Surrogate-model predictions

Task: estimate the estimated r²SCAN+rVV10 result for the ZrRu(110)/AlGaN2(010) [wurtzite (10-10)] interface (remark: this method failed a lab check: work of separation).
Answer: separation work 2.84 J/m^2

Q: What does estimated r²SCAN+rVV10 give for the YCo5(10-10)/AlF3(01-12) interface (remark: this method failed a lab check: work of separation)?
A: The separation work is 1.02 J/m^2.

Q: What does estimated r²SCAN+rVV10 give for the HoS(100)/tetragonal YSi2(101) interface?
A: The separation work is 1.45 J/m^2.

Task: estimate the estimated r²SCAN+rVV10 result for the ZrB12(111)/LaZn(111) interface.
Answer: separation work 4.07 J/m^2